Estimates, from a fitted model

# ML-estimated bandgap [electron-volts]; ML-estimated highest optical phonon frequency [THz]; ML-estimated bulk modulus B [GPa]
Tl$_{2}$Si(AsSe$_{3}$)$_{2}$: 1.46, 13, 22.3
Ca$_{3}$Co$_{2}$Se$_{6}$: 0.93, 8.1, 49.4
Li2HgHfS4 (space group I-42m): 2.64, 13, 41.8
Na$_{2}$ZnSn$_{2}$Se$_{6}$ (space group I4/mcm): 2.10, 8.3, 21.2
NaLuTe$_{2}$: 2.30, 4.7, 32.7
LaMnP$_{0.5}$As$_{0.5}$O: 0.99, 14, 74
CsI$_{0.7}$Br$_{0.3}$: 6.07, 2.3, 13.5
Pb$_{0.92}$Sr$_{0.08}$S: 0.77, 3.7, 52
Cu$_{3}$Hg$_{3}$PbS$_{7}$: 0.94, 9.8, 62
Mg2ZnSi2O7: 6.83, 31, 115
K$_{2}$Al$_{8}$Se$_{13}$: 3.33, 13, 23.9
Cd$_{2}$As$_{2}$S$_{7}$: 2.40, 13, 28.5
I$_{3}$Se$_{7.97}$Te$_{0.03}$: 1.58, 8.2, 12.7
CdAg$_{1.97}$Cu$_{0.03}$P$_{2}$S$_{6}$: 2.47, 18, 33.3
TiCuO3: 2.52, 23, 90
ZnHg3S2F3Cl: 2.59, 15, 44.4